{"formula": "In0.8125Ga0.1875As0.0625P0.9375/AlAs0.9375Sb0.0625 on InP(001)", "xc": "ML-HSE06 with spin–orbit coupling", "remark": "this method failed a lab check", "conduction band offset of AlAs0.9375Sb0.0625 with respect to In0.8125Ga0.1875As0.0625P0.9375 [eV]": 0.33}
{"formula": "LaMgON", "sg": "P-1", "case": "for T = 300 K", "xc": "ML-r2SCAN", "κ_lat without phonon-isotope scattering [W/m-K]": 4.4}
{"formula": "CdGa2GeP2N2", "sg": "P1", "xc": "ML-r2SCAN+rVV10", "estimated electronic band gap [eV]": 1.40}
{"formula": "Ga2GeAs2", "sg": "Imm2", "case": "(110) surface, from the bulk band edges", "xc": "ML-r2SCAN+rVV10", "ionization potential [eV]": 4.91}
{"formula": "Ge/In0.375Al0.25Ga0.375As0.5625P0.4375 heterojunction on a (110) GaAs substrate", "xc": "ML-HSE06 with spin–orbit coupling", "remark": "this method failed a lab check", "valence band offset of Ge with respect to In0.375Al0.25Ga0.375As0.5625P0.4375 [eV]": 0.80}
{"formula": "TiS deposited on 4H-SiC(000-1)", "xc": "ML-r2SCAN with HSE06 band edges", "remark": "this method failed a lab check", "n-type Schottky barrier [eV]": 0.97}
{"formula": "ScTaMn2", "sg": "Fm-3m", "case": "(110) slab", "xc": "ML-r2SCAN", "WF [eV]": 4.01}
{"formula": "BeGaAlO4", "sg": "Cm", "case": "N on O's site", "xc": "ML-r2SCAN with HSE06 band edges", "remark": "further charges may be stable", "E(0/−1) - E_VBM [eV]": 2.50}
{"formula": "UZn2B4", "sg": "Immm", "xc": "ML-r2SCAN", "electrical resistivity at 300 K [uOhm cm]": 24.1}
{"formula": "AgMg2GaTe4", "sg": "I-42m", "case": "(110) slab", "xc": "ML-r2SCAN", "E_surf [J m⁻²]": 0.35}
{"formula": "BaSr6PbBe4Ti7O26", "sg": "Cm", "xc": "ML-r2SCAN", "bulk modulus K [GPa]": 142}
{"formula": "CuScSnS3", "sg": "P2_1/m", "xc": "ML-r2SCAN", "static dielectric constant κ": 33.6}
{"formula": "4H-SiC/a-Sc0.8Ta0.2O1.7 interface", "xc": "ML-r2SCAN with hybrid band edges", "remark": "a learned potential made the glass; this method failed a lab check", "conduction band offset of Sc0.8Ta0.2O1.7 with respect to 4H-SiC [eV]": 0.50}
{"formula": "NaY2AgS4", "sg": "Imma", "case": "Y on S's site, in the growth that favours it most", "xc": "ML-r2SCAN with HSE06 band edges", "remark": "further charges may be stable", "formation energy ΔEf with the Fermi level at the center of the bandgap [eV]": 4.94}
{"formula": "K(110)/MgAl2O4(001) interface", "xc": "ML-r2SCAN+rVV10 with HSE06 band edges", "n-type Schottky barrier [eV]": 1.53}
{"formula": "Ag2BeSiS4", "sg": "Pc", "case": "(010) slab, from the bulk band edges", "xc": "ML-HSE06", "ionization potential [eV]": 6.67}
{"formula": "Sn(SCN)2 (tin(II) thiocyanate)", "sg": "P-1", "case": "temperature: 300", "xc": "ML-r2SCAN", "directionally averaged lattice thermal conductivity κl at 300 K for a monoisotopic composition (Peierls–Boltzmann equation, r2SCAN) [W/m-K]": 0.96}
{"formula": "MoS2 monolayer/a-Pr2O3 interface", "xc": "ML-r2SCAN with hybrid band edges", "remark": "a learned potential made the glass; this method failed a lab check; 4f levels left out", "conduction band offset of Pr2O3 with respect to MoS2 [eV]": 3.48}
{"formula": "HoV3O9", "sg": "P21/m", "case": "at 300 K", "xc": "ML-r2SCAN", "κ_lat without phonon-isotope scattering [W/m-K]": 2.88}
{"formula": "orthorhombic RuAs2(010)/apatite Ca5P3O12F(11-20) stack", "xc": "ML-r2SCAN+rVV10 with HSE06 band edges", "valence band offset of RuAs2 with respect to Ca5P3O12F [eV]": 2.58}
{"formula": "SrPdZn2", "sg": "P3m1", "xc": "ML-r2SCAN", "E_form [eV/atom]": -0.48}
{"formula": "ordered Ti0.5Hf0.5O2", "sg": "P3_121", "case": "(10-10) slab, from the bulk band edges", "xc": "ML-HSE06", "ionization potential [eV]": 9.21}
{"formula": "YCu3Mn4O12", "sg": "Im-3", "case": "(411) slab", "xc": "ML-r2SCAN", "WF [eV]": 5.46}
{"formula": "SrLaInO4", "sg": "Pca21", "case": "Zr on La's site, in the growth that favours it most", "xc": "ML-r2SCAN with HSE06 band edges", "remark": "further charges may be stable", "formation energy ΔEf with the Fermi level at the center of the bandgap [eV]": 0.76}
{"formula": "SrLaAlPbO6", "sg": "P4/nmm", "xc": "ML-r2SCAN", "E_form [eV/atom]": -2.74}
{"formula": "La4In5Bi6As3S19", "sg": "C2/m", "case": "(201) surface", "xc": "ML-r2SCAN+rVV10", "ionization potential [eV]": 5.26}
{"formula": "NiW4Se8", "sg": "P6_3mc", "xc": "ML-r2SCAN", "estimated electronic band gap [eV]": 0.29}
{"formula": "Ti2NPo", "sg": "P6_3/mmc", "xc": "ML-r2SCAN", "electrical resistivity at 300 K [uOhm cm]": 41.1}
{"formula": "NaAsTeO6", "sg": "P-31c", "xc": "ML-r2SCAN", "ε∞": 3.15}
{"formula": "amorphous SiO2/HfO2 with an oxide layer of 75% W and 25% Ba", "xc": "ML-r2SCAN", "remark": "a learned potential made the glass; this method failed a lab check; the HfO2 is largely crystalline", "ΔVt [V]": -0.631}
{"formula": "amorphous SiO2/HfO2 with an oxide layer of Pm", "xc": "ML-r2SCAN", "remark": "a learned potential made the glass; this method failed a lab check; the HfO2 is largely crystalline", "ΔVt [V]": -0.546}
{"formula": "YCuSi", "sg": "P-6m2", "xc": "ML-r2SCAN", "bulk modulus K [GPa]": 101}